Surrogate-model predictions for real and hypothetical materials

NbTa3Nd2Cs2O14 in P1 by ML-r²SCAN (remark: 4f levels left out) -> pressure derivative of the band gap 12 meV/GPa
Sr23MgHf4O32 in Amm2 by ML-r²SCAN -> pressure derivative of the band gap 34 meV/GPa
RhYF6 in P4/mnc by ML-r²SCAN -> pressure derivative of the band gap 27 meV/GPa
InPO4 in Pnma by ML-r²SCAN -> pressure derivative of the band gap 66 meV/GPa
Ca2HfSnO6 in P21 by ML-r2SCAN+U -> pressure derivative of the band gap 53 meV/GPa
MoAc6O12 in R-3 by ML-r²SCAN -> pressure derivative of the band gap -18 meV/GPa
double perovskite IrLa2LiO6 by ML-r²SCAN -> pressure derivative of the band gap -7 meV/GPa
SnSr5O6 in C2/m by ML-r2SCAN+rVV10 -> pressure derivative of the band gap -47 meV/GPa
Fe4SSe3 in Amm2 by ML-r2SCAN+rVV10 -> pressure derivative of the band gap -63 meV/GPa
BiMgCa2As in Cmc2_1 by ML-r2SCAN+rVV10 -> pressure derivative of the band gap -62 meV/GPa
SnMgLi2S4 in I-4 by ML-r²SCAN -> pressure derivative of the band gap 47 meV/GPa
Ba5(BO3)3Br in C2221 by ML-r²SCAN -> pressure derivative of the band gap 57 meV/GPa
CaBi2O6 in P-31m by ML-r²SCAN -> pressure derivative of the band gap 23 meV/GPa
K2GeO3 in Cmc21 by ML-r²SCAN -> pressure derivative of the band gap 81 meV/GPa
Ba3Se2Te in I-4m2 by ML-r2SCAN+rVV10 -> pressure derivative of the band gap -49 meV/GPa
NaErW2O8 in P2/c by ML-r²SCAN (remark: 4f levels left out) -> pressure derivative of the band gap 1 meV/GPa